Estimates, from a fitted model

Columns: ML-estimated formation enthalpy [eV/atom]; ML-estimated bulk modulus [GPa]; ML-estimated thermal conductivity [W/(m K)]; ML-estimated Debye temperature θ_D [kelvin]; ML-estimated melting point [K]
Na5C4ClO11: -1.80 41.0 1.65 398 868
As0.9Sb1.1: -0.04 44.0 10.2 232 855
KLuO2: -3.08 91 5.8 391 2229
Ag2S3O10: -1.20 31.0 1.28 232 571
Ga2Se3Ag2O11: -1.14 62 1.49 307 904
LaAu5: -0.42 115 27.1 165 1453
Na0.525Li0.175CoO2: -1.51 102 5.5 442 1334
Rb3ReO3N: -1.55 26.1 0.99 181 1028
Ce2I3N: -1.86 27.8 1.19 153 1358
SbAg2: 0.01 73 25.3 186 859
BrLi2NO3: -1.14 23.3 1.45 278 605
Tb2FeN3: -1.35 157 5.8 418 2035
HfZn2GeC: -0.38 123 11.9 369 1569
Pr5O2NS4: -2.72 87 1.66 292 1898
Lu3Bi2Br15: -1.49 15.2 0.51 124 822
Na2InS3: -1.09 30.6 1.45 256 1007